# Neural-network predictions for possibly hypothetical materials

| Formula | Space group | System | Method | Remark | Result |
|---|---|---|---|---|---|
| GdLa3O6 | R-3, #148 | native Gd interstitial | ML-HSE06 | further charges may be stable | donor level (0/+1) above Ev 4.91 eV |
| TiVS2 | P-3m1 | (01-11) surface | ML-r²SCAN | - | work function φ 3.73 eV |
| β-Al0.5In0.5GaO3–β-Al0.75In0.25GaO3 heterointerface, coherently strained to (001)-oriented β-AlIn0.25Ga0.75O3 | - | - | an ML model of a dielectric-dependent hybrid with spin–orbit coupling | this method failed a lab check | valence band discontinuity ΔEv (positive if higher in β-Al0.5In0.5GaO3) 0.27 eV |
| amorphous Sb11Ge8Se73S8 | - | - | ML-r2SCAN+rVV10 | a learned potential made the glass | modulus of elasticity in tension 14.1 GPa |
| Hf2ZrSb | Cmcm | - | ML-r²SCAN | - | predicted bandgap energy 0.00 eV |
| Sn(100)/monolayer MoSSe (Se side down) contact | - | - | ML-r2SCAN+rVV10 with HSE06 band edges | this method failed a lab check | n-type Schottky barrier 0.84 eV |
| SiB4.188N1.062 glass (2.698 g/cc) | - | - | ML-r2SCAN+rVV10 | a learned potential made the glass | per-atom formation energy -0.07 eV/atom |
| (Ti0.68Ge0.32)O2 glass | - | - | ML-r²SCAN | a learned potential made the glass | ΔE_form -2.60 eV/atom |
| Co2FeSi(110) on a GaAs(110) substrate, coincidence cell 2 | - | - | ML-r2SCAN+rVV10 | this method failed a lab check | interfacial work of separation 2.11 J m⁻² |
| PtV3 | P-6, #174 | - | ML-PBEsol with spin–orbit coupling | - | ρ(300 K) 94 uOhm cm |
| ReCr2Ge | P4/nmm, #129 | - | ML-r²SCAN | - | predicted bandgap energy 0.00 eV |
| NiCa2As2 | P63/mmc, #194 | - | ML-r²SCAN | - | bulk modulus B 62 GPa |
| VTc on amorphous Al2O3 | - | - | ML-r²SCAN | a learned potential made the glass | work of adhesion Wad for rigid separation 2.50 J m⁻² |
| SrSeO3 | P21/m | Ag on Sr's site | ML-r2SCAN with HSE06 band edges | further charges may be stable | acceptor level (−1/0) above Ev 1.70 eV |
| Zn8Hg6PdTe20 | I-4, #82 | - | ML-r2SCAN+rVV10 | - | predicted bandgap energy 0.00 eV |
| C12H16O6 | P-1, #2 | - | ML-r2SCAN+rVV10 | - | effective mass (holes) 6.9 mₑ |
| OsNbTi4 (001) | C2/m, #12 | - | ML-r²SCAN | - | surface energy 2.25 J m⁻² |
| rhombohedral InSe(0001)/CaO(100) junction | - | - | ML-r2SCAN+rVV10 with HSE06 band edges | - | valence band discontinuity ΔEv (positive if higher in InSe) -0.16 eV |
| Nb-Ti-Ta-O glass (cation ratio Nb:Ti:Ta = 60:26:14) | - | - | ML-r2SCAN with HSE06's shift | a learned potential made the glass; this method failed a lab check | predicted Tauc bandgap Eg 4.14 eV |
| Sr5Ca2Nb2Sb3O18 | C2/m | (11-1) surface | ML-r²SCAN | - | surface energy 0.80 J m⁻² |
| In2Mg5F16 | Ccce, #68 | - | ML-HSE06 | - | high-frequency dielectric constant 2.05 |
| TaEuCsS4 | P21/m, #11 | - | ML-r2SCAN+rVV10 | without LO-TO splitting | highest Γ-point phonon frequency 450 1/cm |
| Ca2YMg2SiAg | P2/m | Ag and Si on each other's sites, charge: 0 | ML-r²SCAN | - | formation energy of a close antisite pair 0.29 eV |
| Ba3Mn2Te2O12 | P1 | - | ML-r2SCAN+U, with HSE06's ε∞ | - | static dielectric constant κ 14.9 |